Estimated by a model fitted to DFT

Compound & Method & Ideal work of separation [J/m²] \\
\hline
Pb$_2$O$_3$(10$\bar{1}$) grown on TiCoSb(110) & surrogate r²SCAN+rVV10 & 3.7 \\